Rough figures, taken from calculations and perturbed at random

Crystal & Symmetry & Case & Functional & Remark & Thermodynamic charge transition level (0/-1) from the valence band [eV] \\
\hline
monoclinic HfO2 & P21/c & S substituting for O next to one S atom in place of a host O atom & approximate HSE06 & a level of S_O–S_O may be missing & 6.06 \\